# Machine-learning estimates

[ML-r2SCAN+rVV10 shifted to the HSE06 gap] BiP2F5 in Immm: η_max of an ideal 0.5 μm thick solar cell (direct transitions only) = 5.9 %
[ML-r2SCAN shifted to the HSE06 gap] Ba3Pt4WO14 in P-31c: η_max of an ideal 0.5 μm thick solar cell (direct transitions only) = 3.9 %
[ML-r2SCAN+U shifted to the HSE06 gap] RaNiB2O5 in P1: η_max of an ideal 0.5 μm thick solar cell (direct transitions only) = 0.0 %
[ML-r2SCAN shifted to the HSE06 gap] Pr7MgCu7HgTe2O14 in P21/c: η_max of an ideal 0.5 μm thick solar cell (direct transitions only) = 12.9 %
[ML-r2SCAN shifted to the HSE06 gap] Ba3P3N7 in P2/c: η_max of an ideal 0.5 μm thick solar cell (direct transitions only) = 0.1 %
[ML-r2SCAN shifted to the HSE06 gap] NaAuGe2Cl6 in Pa-3: η_max of an ideal 0.5 μm thick solar cell (direct transitions only) = 0.0 %
[ML-r2SCAN shifted to the HSE06 gap] KLiBe2As2 in P-3m1: η_max of an ideal 0.5 μm thick solar cell (direct transitions only) = 9.9 %
[ML-r2SCAN+rVV10 shifted to the HSE06 gap] Fr2PtP2 in Cmcm: η_max of an ideal 0.5 μm thick solar cell (direct transitions only) = 19.8 %
[ML-r2SCAN+rVV10 shifted to the HSE06 gap] Tb2Se3 in Fddd: η_max of an ideal 0.5 μm thick solar cell (direct transitions only) = 7.3 %
[ML-r2SCAN shifted to the HSE06 gap] Ba3La2O6 in P-1: η_max of an ideal 0.5 μm thick solar cell (direct transitions only) = 0.0 %
[ML-r2SCAN+rVV10 shifted to the HSE06 gap] VOs2O3F9 in P-6: η_max of an ideal 0.5 μm thick solar cell (direct transitions only) = 9.1 %
[ML-r2SCAN+U shifted to the HSE06 gap] Pd2(TeO3)Br2 in F222: η_max of an ideal 0.5 μm thick solar cell (direct transitions only) = 12.9 %